# Neural-network predictions for materials that may not exist (not simulated directly)

1. Ge2TaO6 [R-3]: ML-r2SCAN+U rigidity modulus 39.1 GPa
2. CoGeS [P21/c]: ML-HSEsol clamped-ion dielectric permittivity ε(∞) 21.1
3. Zn4AsS2Br (011) surface [Immm, No. 71]: ML-r2SCAN surface formation energy 0.34 J/m²
4. amorphous Al0.6Hf0.4O1.7 on top of InAlAs2: ML-r2SCAN with hybrid band edges (remark: a learned potential made the glass; this method failed a lab check) conduction band offset (insulator minus the semiconductor) 2.04 eV
5. RbScCr2O8 [P-3m1]: ML-r2SCANh predicted energy gap 3.64 eV
6. Ba2CrB4F19 (001) surface [Pbcn, No. 60], from the bulk band edges: ML-r2SCAN ionisation energy 8.60 eV
7. SrAl2O4 [P21]: ML-r2SCAN effective mass of holes 6.7 m_e
8. Mg2HgS3 [Fdd2, No. 43], substitutional tungsten impurity at the magnesium site: ML-DD-RSH-CAM (remark: further charges may be stable) trap level E_t − E_v (+1/0) 2.85 eV
9. LiV3O6 [R3, No. 146]: ML-HSE06 predicted energy gap 1.89 eV
10. Ru [P63/mmc], dilute Ga solute: ML-r2SCAN ΔH_sol (elemental solute reference) -0.06 eV
11. CuPt on amorphous Al2O3, with 4.5 interfacial O atoms per nm²: ML-r2SCAN (remark: a learned potential made the glass; this method failed a lab check) EWF 6.07 eV
12. Lu(SeO3)F [P21/m, No. 11], substitutional nitrogen impurity at the oxygen site: ML-r2SCAN with HSE06 band edges (remark: further charges may be stable) acceptor ionization energy (0/-1) 2.39 eV